Properties predicted by machine learning for known or invented materials (not calculations)

| formula | method | remark | average cation coordination number |
|---|---|---|---|
| amorphous Zr81K19 oxide | ML-r2SCAN+rVV10 | a learned potential made the glass | 6.50 |
| glassy 73.9La2O3·15.7BaO·10.4SiO2 | ML-r2SCAN+rVV10 | a learned potential made the glass | 6.20 |
| glassy 67ZnO·26.6SiO2·6.4In2O3 | ML-r2SCAN+rVV10 | a learned potential made the glass | 4.32 |
| glassy 33.8Ta2O5·46.2HfO2·20La2O3 | ML-r2SCAN+rVV10 | a learned potential made the glass | 6.42 |
| glassy 72.6SiO2·22.9Na2O·4.5B2O3 | ML-r2SCAN+rVV10 | a learned potential made the glass | 4.29 |
| glassy 79.5TiO2·20.5Al2O3 | ML-r2SCAN+rVV10 | a learned potential made the glass | 5.33 |
| glassy 56.2Al2O3·43.8SiO2 | ML-r2SCAN+rVV10 | a learned potential made the glass | 4.40 |
| glassy 64.9SiO2·23.6Na2O·11.5Al2O3 | ML-r2SCAN+rVV10 | a learned potential made the glass | 4.42 |
| glassy Ge0.95B0.05O0.927N0.699 | ML-r2SCAN+rVV10 | a learned potential made the glass | 4.19 |
| glassy Ba0.66Si0.34O0.536N0.536 | ML-r2SCAN+rVV10 | a learned potential made the glass | 5.48 |
| amorphous Ga67Al20Si13 oxide | ML-r2SCAN+rVV10 | a learned potential made the glass | 4.50 |
| glassy Y0.39Si0.37Al0.24O0.674N0.674 | ML-r2SCAN+rVV10 | a learned potential made the glass | 4.90 |
| glassy 62.1HfO2·31Ta2O5·6.9Lu2O3 | ML-r2SCAN+rVV10 | a learned potential made the glass | 6.14 |
| glassy 96.9ZrO2·3.1Li2O | ML-r2SCAN+rVV10 | a learned potential made the glass | 6.42 |
| glassy Hf0.75Si0.18Y0.07O0.786N0.786 | ML-r2SCAN+rVV10 | a learned potential made the glass | 5.60 |
| glassy 51.7SrO·36ZrO2·12.4Ta2O5 | ML-r2SCAN+rVV10 | a learned potential made the glass | 6.27 |
| glassy La0.52Al0.48O0.543N0.638 | ML-r2SCAN+rVV10 | a learned potential made the glass | 5.09 |
| amorphous Zr60Ta40 oxide | ML-r2SCAN+rVV10 | a learned potential made the glass | 6.28 |
| amorphous La68Ni21Hf11 oxide | ML-r2SCAN+rVV10 | a learned potential made the glass | 6.16 |
| glassy 83TeO2·17GeO2 | ML-r2SCAN+rVV10 | a learned potential made the glass | 4.17 |
| amorphous Ba51Hf22Zn19Si8 oxide | ML-r2SCAN+rVV10 | a learned potential made the glass | 5.70 |
| glassy 59ZrO2·17CaO·13SiO2·11GeO2 | ML-r2SCAN+rVV10 | a learned potential made the glass | 5.86 |
| amorphous Zr34Ti31Hf28Al7 oxynitride with 39% N | ML-r2SCAN+rVV10 | a learned potential made the glass | 5.70 |
| glassy 56ZnO·36HfO2·8TeO2 | ML-r2SCAN+rVV10 | a learned potential made the glass | 5.01 |